All results below come from a machine-learned surrogate that estimates what the named method would give; none is a calculation or measurement. Some random noise has been added.

The value we adopt for the surrogate r2SCAN+rVV10 film-substrate work of separation (including relaxation, with the impurity remaining on the surface where it is more stable) of the Nb(110)/YB-ended YB2(11-21) (aluminium diboride structure) interface with 1.4e15 atoms/cm² of Mn (remark: this method has passed no lab check, and failed one on pairs that react) is 5.10 J/m².
Note on substitutional Te on the Si site at the interface of CaPb3 on Si(001) (remark: an idealized interface): interface segregation energy (lowest-energy interface site minus semiconductor bulk site) with surrogate r2SCAN is -2.4 eV.
For a system consisting of the Zr interstitial at the Zr2Ag/Si(001) interface (remark: an idealized interface), the surrogate r2SCAN interface segregation energy is about -2.58 eV.
In this work, the complex binding energy (sum of the two neutral formation energies minus that of the neutral pair) for P occupying one Si site and one Bi atom in place of a host Si atom in adjacent positions in the SiC (F-43m) lattice at the surrogate HSE06 level is about 1.2 eV.
